Estimates, from a fitted model

ML-estimated thermal conductivity [W/(m K)]
As1 N2 20
C3 Tl4 11
orthorhombic Bi1 Cl2 Pd1 S1 (Cmcm) 1.0
F5 N1 1.5
Cd3 P7 Sn3 Tb1 2.4
Ag1 Br3 Cl1 Li3 0.62
BrCl 1.2
Bi2 Ge2 Mn1 O10 Si1 1.3
Mn0.8Be0.2O 5.3
Dy3 Hf1 Rh1 Sb1 Zn9 11
In8 Te1 20
Sr8Ga3.8Si42.2 9
Sr(HS)2 3.9
Li1 Te2 Tm1 1.6
MnBiAsO5 1.9
Co1 Pd1 Sb1 18
In1 O1 Sb1 Se2 1.0
Gd0.05Ni12P7Tb1.95 4.3
Hf1.12Ir0.98Sb0.765Ge0.135 4.1
As1 F10 N1 Te2 0.70
Al1 B1 Ge2 O9 Zn2 2.7
K3 O3 Zn1 1.8
Ir0.38Ni0.62 53
KCl0.8Br0.2 3.6